Read every value below as a machine-learned estimate of what the stated method would give, not as a calculation or measurement. Some random noise has been added.

Estimated binding energy of the complex (positive = bound) for neutral defects for a defect pair of a substitutional iron dopant and boron in an interstitial position in germanium (Ge) (surrogate HSE06): about 2.17 eV.
We report the surrogate r²SCAN+rVV10 work of separation (relaxed separated slabs minus the joined interface, per unit area, with the impurity on its preferred side) for the interface between Rh (111) and Ga2O3 (010) (β-gallia type) containing nitrogen at a dose of 3.6e14 cm^-2 (remark: this method failed a lab check: a work of adhesion's change between two substrates) as 1.4 J/m².
The surrogate HSE06 functional places the binding energy (positive if they attract) (between neutral defects) for W on the Si site complexed with vanadium on the Ge site in zinc-blende SiGe (modeled as an ordered alloy) at 2.3 eV.
The surrogate r2SCAN functional places the segregation energy per dopant atom for the H_i defect at the buried interface of Nb3Ga-covered Si (111) (remark: an idealized interface) at -1.0 eV.
The interface segregation energy (referenced to the dopant inside the semiconductor, negative if the best interface site attracts it) that surrogate r2SCAN assigns to a substitutional indium atom at the boundary between Si (110) and a film of Sr5Ge3 (remark: an idealized interface) is -2.2 eV.
With exchange and correlation described by surrogate r2SCAN, the dopant segregation energy for phosphorus at a site normally held by Ge placed at the V3Ge (relaxed from COD 1538974)-on-Ge (110) interface (remark: an idealized interface) is -2.3 eV.
We consider Li on Zn's site next to Li on Zn's site in wurtzite ZnO (P63mc), for which the surrogate HSE06 binding energy (positive if they attract) (between neutral defects) is 0.3 eV.
Evaluating the interstitial binding energy (relative to the existing neutral cluster and a distant neutral interstitial, positive if bound) for an interstitial scandium atom attached to a single Mg3V defect in silicon with surrogate HSE06 gives 1.9 eV.
When a La substitutional adjacent to a Zn substitutional (La_Ge–Zn_Ge) in diamond-cubic Ge is treated with surrogate HSE06, the binding energy (positive if they attract) (between neutral defects) is 1.2 eV.
We consider Pt2Sn3 on Si (110) with substitutional boron at the interface (remark: an idealized interface), for which the surrogate r2SCAN solute segregation energy (energy with the dopant at its preferred interface site less that with it in the semiconductor) is -0.2 eV.
Using surrogate HSE06, we find that the binding energy (positive if they attract) (between neutral defects) for the lanthanum-lanthanum pair (La<sub>Ge</sub>–La<sub>Ge</sub>) in zincblende SiGe (F-43m, an ordered alloy) is about 1.3 eV.
At the surrogate HSE06 level, the binding energy (positive if they attract) (between neutral defects) for Li on Ge's site next to interstitial Cu in zinc-blende SiGe (F-43m, an ordered alloy) is about 3.7 eV.
For a layer of RuAl (110) on a substrate of β-YF3-type YF3 (001) with carbon at an areal density of 9.2 nm^-2 sandwiched between them (remark: this method failed a lab check: a work of adhesion's change between two substrates), the impurity-modified work of separation at the surrogate r²SCAN+rVV10 level of theory is about 0.7 J/m².
For one zinc atom in place of a host Ge atom at the interface of Ge (111) with an overlayer of TaSi2 (CrSi2 type) (remark: an idealized interface), we find the surrogate r2SCAN segregation energy per atom (most stable interface position minus a position inside the semiconductor) to be about -0.8 eV.
[surrogate HSE06] The binding energy E_b (neutral pair from neutral constituents, > 0 is attractive) for the S–Mo complex (SAs–MoAl) in zinc-blende AlAs (F4̄3m) is 0.90 eV.
We consider the tin-gold pair (Sn$_{Si}$–Au$_{i}$) in diamond cubic Si, for which the surrogate HSE06 E$_{bind}$ (> 0 is attractive) for neutral defects is 0.7 eV.
System: Sn (100) deposited over zirconium at 0.58 monolayer coverage on B-terminated aluminium diboride-type ScB2 (11-21) (remark: not checked against measurements); functional: surrogate r2SCAN; relaxed work of adhesion: 2.3 J/m².
The surrogate HSE06 binding energy E_b for neutral defects (energy cost of separating the pair) for the N_{As}–Ag_{i} pair in zinc-blende gallium arsenide is 0.7 eV.
